1. Mo2B/GaSb(110) stack: ML-r2SCAN specific interface energy γ_i 1.5 J/m²